Rough figures, taken from calculations and perturbed at random.

System: substitutional Sb on the As site at the Al0.5Ga0.5As/GaAs(001) interface (1.56×10¹⁴ per cm²); functional: approximate DFT-r2SCAN; segregation energy (from the interior of GaAs): -0.1 eV.
Here the segregation energy (from the interior of Si0.5Ge0.5) for substitutional As on Ge or Si sites at the Si0.5Ge0.5/Ge(001) interface (0.78×10¹⁴ per cm²) (remark: the alloy is an ordered stand-in) is given by approximate DFT-r2SCAN as about 0.1 eV.
Q: What is the approximate DFT-r2SCAN segregation energy (from the interior of In0.25Ga0.75As) for substitutional N on the As site at the In0.25Ga0.75As/GaAs(001) interface (1.56×10¹⁴ per cm²)? A: about -0.01 eV.
For the segregation energy (from the interior of GaAs) for substitutional S on the As site at the Al0.25Ga0.75As/GaAs(001) interface (0.78×10¹⁴ per cm²), the approximate DFT-r2SCAN value is 0.0 eV.
In this work, the segregation energy (from the interior of Al0.25Ga0.75As) for substitutional P on the As site at the Al0.25Ga0.75As/GaAs(001) interface (0.78×10¹⁴ per cm²) at the approximate DFT-r2SCAN level is about -0.1 eV.
Using approximate DFT-r2SCAN, we find that the segregation energy (from the interior of Si0.75Ge0.25) for the Si/Si0.75Ge0.25(001) heterojunction with F incorporated interstitially at the interface (0.83×10¹⁴ per cm²) (remark: the alloy is an ordered stand-in) is about -0.01 eV.
The segregation energy (from the interior of In0.5Ga0.5As) obtained with approximate DFT-HSE06 for As- or P-site N at the In0.5Ga0.5As-on-InP(001) interface (1.43×10¹⁴ per cm²) is about 0.00 eV.
Note that the approximate DFT-r2SCAN segregation energy (from the interior of In0.25Ga0.75N) for Ga- or In-site Mg at the In0.25Ga0.75N-on-GaN(0001) interface (2.85×10¹⁴ per cm²) is 0.0 eV.
What does approximate DFT-r2SCAN give for the segregation energy (from the interior of Si0.5Ge0.5) of an interfacial Te_Ge or Te_Si defect in the Si0.5Ge0.5/Si(111) heterostructure (1.95×10¹⁴ per cm²) (remark: the alloy is an ordered stand-in)? about -0.16 eV.
The approximate DFT-HSE06 functional places the segregation energy (from the interior of Si) for Mg in place of Ge or Si at the interface of Si0.5Ge0.5 on Si(111) (1.95×10¹⁴ per cm²) (remark: the alloy is an ordered stand-in) at about -0.53 eV.
We report the approximate DFT-r2SCAN segregation energy (from the interior of AlAs) for substitutional N on the As site at the AlAs/GaAs(001) interface (1.56×10¹⁴ per cm²) as about -0.07 eV.
According to approximate DFT-r2SCAN, the segregation energy (from the interior of In0.5Ga0.5As) for substitutional Bi on the As site at the In0.5Al0.5As/In0.5Ga0.5As(001) interface (0.72×10¹⁴ per cm²) equals about 0.00 eV.
Approximate DFT-r2SCAN segregation energy (from the interior of In0.25Ga0.75As) for substitutional S on the As site at the In0.25Ga0.75As/GaAs(001) interface (1.56×10¹⁴ per cm²): 0.14 eV.
Q: What is the approximate DFT-HSE06 segregation energy (from the interior of Si0.75Ge0.25) for an interfacial Sb_Ge or Sb_Si defect in the Si0.75Ge0.25/Si(110) heterostructure (1.19×10¹⁴ per cm²) (remark: the alloy is an ordered stand-in)? A: -0.06 eV.
Using approximate DFT-r2SCAN, we find that the segregation energy (from the interior of GaN) for substitutional Se on the N site at the Al0.25Ga0.75N/GaN(0001) interface (2.85×10¹⁴ per cm²) is 0.01 eV.
Here the segregation energy (from the interior of Ge) for substitutional Be on Ge or Si sites at the Si0.5Ge0.5/Ge(001) interface (0.78×10¹⁴ per cm²) (remark: the alloy is an ordered stand-in) is given by approximate DFT-r2SCAN as 0.1 eV.
For H as an interstitial at the interface of Si0.75Ge0.25 on Si(110) (1.19×10¹⁴ per cm²) (remark: the alloy is an ordered stand-in), we find the approximate DFT-r2SCAN segregation energy (from the interior of Si0.75Ge0.25) to be 0.08 eV.
In the approximate DFT-r2SCAN description of an interfacial C_Ge or C_Si defect in the Si0.5Ge0.5/Si(001) heterostructure (0.84×10¹⁴ per cm²) (remark: the alloy is an ordered stand-in), the segregation energy (from the interior of Si0.5Ge0.5) is about -0.18 eV.
